Estimates, from a fitted model

# ML-estimated thermal conductivity [W/(m K)]; ML-estimated polycrystalline bulk modulus [gigapascals]; ML-estimated volume per atom [Å³]
BaSnS3: 1.0 53 24.7
Cs2ZnHgCl6: 0.64 30.1 29.5
ZnSnP1.7As0.3: 3.5 69 22.9
NaSrSbS4: 1.1 27.6 25.9
Rh2W3SeO12: 3.0 120 12.52
CeNbSe5: 1.1 49.2 24.3
LiY0.85Lu0.15F4: 4.7 82 11.89
HoGaO3: 6.7 188 11.61
Zn2O: 8 79 14.00
Ga2TeS2: 2.5 34.3 25.6
LiAg2I3: 0.21 17.7 32.7
Mg0.85Mn0.15SiN2Yb0.02O0.03: 11 172 11.07
Ca3In2As4: 1.9 49.9 25.7
MnCo2Sn0.47Sb0.53: 36 165 13.56
Cd2Sn: 38 45.9 25.5
Ba3Li3Sb5As2: 1.2 34.9 28.2